Surrogate-model predictions

Q: What does ML-predicted r2SCAN+rVV10 give for orthorhombic ZrGe2 (010) on orthorhombic Cs2S3 (010) (remark: this method failed a lab check: work of separation)?
A: The work of separation is 0.7 J/m².